Estimated by a model fitted to DFT

Calculations on an anti-ThCr2Si2-type La2BiO2 (101)/trigonal SiTe2 (01-11) junction with surrogate r2SCAN+rVV10 yield a work of separation of 1.06 J/m². With surrogate r2SCAN+rVV10, we obtain for a cubic FeNi3 (100)/tetragonal GeO2 (100) junction (remark: this method failed a lab check: work of separation) a work of separation of 1.97 J/m². With surrogate r2SCAN+rVV10, we obtain for the OsO2 (110) (rutile type)/Sb (0001) interface (remark: this method has passed no lab check, and failed one on pairs that react) a work of separation of 1 J/m². Calculations on a rhombohedral Sb (0001)/hexagonal CaAgAs (10-10) junction with surrogate r2SCAN+rVV10 (remark: this method failed a lab check: work of separation) yield a work of separation of 0.87 J/m². With surrogate r2SCAN+rVV10, we obtain for a β-Mo2N (001)/loellingite FeAs2 (101) junction (remark: this method failed a lab check: work of separation) a work of separation of 2.68 J/m². Calculations on the AlN (11−20) (wurtzite type)/Pd (001) interface with surrogate r2SCAN+rVV10 (remark: this method failed its lab check) yield a work of separation of 2.46 J/m². Calculations on a hexagonal Ru (10-10)/rhombohedral RbNdS2 (10-14) junction with surrogate r2SCAN+rVV10 (remark: this method failed a lab check: work of separation) yield a work of separation of 1.67 J/m². Calculations on a fcc Pd (100)/trigonal BaZnO2 (01-12) junction with surrogate r2SCAN+rVV10 (remark: this method failed a lab check: work of separation) yield a work of separation of 1.5 J/m². Calculations on the SnO (001) (litharge type)/In (101) interface with surrogate r2SCAN+rVV10 (remark: this method failed a lab check: a work of adhesion's change between two substrates) yield a work of separation of 0.36 J/m². Calculations on P63/mmc AlTi4N3(0001) on P63/mmc Mo2GaC(0001) with surrogate r2SCAN+rVV10 yield a work of separation of 6.2 J/m². With surrogate r2SCAN+rVV10, we obtain for Ce(001) on NaF(110) (rock salt structure) (remark: this method failed a lab check: a work of adhesion's change between two substrates) a work of separation of 0.76 J/m². Calculations on a bct Pa (110)/cubic Cu3Au (111) junction with surrogate r2SCAN+rVV10 yield a work of separation of 3.31 J/m². With surrogate r2SCAN+rVV10, we obtain for a tetragonal Sn (110)/orthorhombic Bi2S3 (100) junction (remark: this method failed a lab check: work of separation) a work of separation of 0.41 J/m².